{"formula": "Ba2ZnUO6", "sg": "Fm-3m", "xc": "ML-r²SCAN+U", "effective mass of a hole (m*h) [m0]": 1.64}